Estimated by a model fitted to DFT

diamond-cubic Ge (space group Fd-3m, cubic), S–Ag defect pair (S_Ge–Ag_Ge) / ML-HSE / binding energy Eb ((Ag_Ge–S_Ge)¹⁻ from Ag_Ge¹⁻ + S_Ge⁰, > 0 is attractive) 1.7 eV
4H-SiC, vanadium interstitial migration, -1 charge state / ML-estimated r²SCAN / migration barrier 2.86 eV
α-quartz SiO2 (space group P3221), P on O's site next to Sn on Si's site / ML-predicted HSE (remark: shallow levels aren't counted) / (3+/2+) triple donor level above the valence band 1.3 eV
α-Al2O3, W–Se defect pair (W_Al–Se_O) / surrogate HSE / binding energy Eb ((Se_O–W_Al)⁵⁺ from Se_O²⁺ + W_Al³⁺, > 0 is attractive) -1.7 eV
hexagonal La2O3 (space group P-3m1, trigonal), vanadium interstitial next to a Sr atom occupying a La lattice site / ML-predicted HSE / binding energy Eb ((Sr_La–vanadium_i)²⁺ from Sr_La¹⁻ + vanadium_i³⁺, > 0 is attractive) 0.72 eV
bixbyite In2O3, Zr–Ca defect pair (Zr_In–Ca_In) / surrogate HSE (remark: shallow levels aren't counted) / (1+/0) donor level above the valence band 0.32 eV
α-quartz GeO2, Co–Sr defect pair (Co_i–Sr_Ge) / estimated HSE (remark: shallow levels aren't counted) / (0/1−) acceptor level above the valence band 3.26 eV
wurtzite AlN, O–B defect pair (O_i–B_Al) / ML-HSE (remark: shallow levels aren't counted) / (1+/0) donor level above the valence band 0.78 eV
C (space group Fd-3m), interstitial C next to interstitial Fe / ML-estimated HSE / binding energy Eb ((C_i–Fe_i)⁰ from C_i⁰ + Fe_i⁰, > 0 is attractive) 4.52 eV
c-BN, F–Ge defect pair (F_i–Ge_B) / ML-predicted HSE / binding energy Eb (neutral pair from neutral constituents, > 0 is attractive) 5.61 eV
baddeleyite-type HfO2, Ti–P defect pair (Ti_Hf–P_Hf) / ML-estimated HSE (remark: shallow levels aren't counted) / (1+/0) donor level above the valence band 3.58 eV
zinc-blende CdTe (space group F-43m), I on Te's site next to Si on Cd's site / ML-estimated HSE (remark: shallow levels aren't counted) / (3+/1+) transition level above the valence band 0.69 eV
zircon-type ZrSiO4, H–In defect pair (H_i–In_Zr) / ML-HSE (remark: shallow levels aren't counted) / (1+/0) donor level above the valence band 0.09 eV
ordered Hf0.5Zr0.5O2 (space group Pc, monoclinic), Co–N defect pair (Co_i–N_O), ordered alloy / ML-HSE (remark: shallow levels aren't counted) / (6+/4+) transition level above the valence band 1.2 eV
wurtzite ZnO, P–Cu defect pair (P_Zn–Cu_Zn) / ML-estimated HSE (remark: shallow levels aren't counted) / (2+/1+) double donor level below the conduction band 0.64 eV
InP (space group F-43m), C migration by the vacancy mechanism, zinc-blende, on P's site, paired with a vacancy of P, charge -2 / estimated r²SCAN / migration barrier 2.14 eV
rutile (titanium dioxide), substitutional K impurity at the Ti site neighboring a substitutional B impurity at the Ti site / estimated HSE / binding energy Eb ((B_Ti–K_Ti)¹⁻ from B_Ti¹⁻ + K_Ti⁰, > 0 is attractive) 1.41 eV
diamond cubic Si (space group Fd-3m), Ag on Si's site next to P on Si's site / surrogate HSE / binding energy Eb (neutral pair from neutral constituents, > 0 is attractive) 1.51 eV
rock-salt MgO, Pd interstitial migration, +1 charge state / ML-r²SCAN / migration barrier 0.48 eV
cubic GaAs, Ta–C defect pair (Ta_Ga–C_Ga) / ML-HSE / binding energy Eb ((C_Ga–Ta_Ga)²⁺ from C_Ga¹⁺ + Ta_Ga¹⁺, > 0 is attractive) -0.04 eV
monoclinic ZrO2 (space group P21/c, monoclinic), Co–Y defect pair (Co_i–Y_Zr) / estimated HSE (remark: shallow levels aren't counted) / (0/1−) acceptor level above the valence band 4.15 eV
wurtzite BeO (space group P63mc), As on Be's site next to interstitial Cl / ML-predicted HSE (remark: shallow levels aren't counted) / (0/2−) transition level above the valence band 6.69 eV
Si2N2O (space group Cmc21), Nb migration by the interstitial mechanism, orthorhombic, charge +1 / ML-predicted HSE / migration barrier 0.88 eV
MoS2 (space group P63/mmc), Ru migration by the interstitial mechanism, bulk 2H, charge 0 / ML-r²SCAN / migration barrier 1.36 eV
zinc-blende ZnSe (space group F-43m), Se on Zn's site next to a vacancy of Se / ML-predicted HSE / binding energy Eb (neutral pair from neutral constituents, > 0 is attractive) 1.65 eV
wurtzite GaN, Mn–O defect pair (Mn_i–O_N) / estimated HSE (remark: shallow levels aren't counted) / (3+/2+) triple donor level above the valence band 0.9 eV
rhombohedral perovskite LaAlO3, Nb–N defect pair (Nb_Al–N_O) / estimated HSE (remark: shallow levels aren't counted) / (1+/0) donor level below the conduction band 1.19 eV
cubic yttrium oxide, substitutional Zr impurity at the Y site neighboring a substitutional Mn impurity at the Y site / ML-estimated HSE (remark: shallow levels aren't counted) / (2−/3−) triple acceptor level above the valence band 5.65 eV
zinc-blende Si0.5Ge0.5, Li–As defect pair (Li_i–As_Si), ordered alloy / ML-predicted HSE / binding energy Eb (neutral pair from neutral constituents, > 0 is attractive) 0.16 eV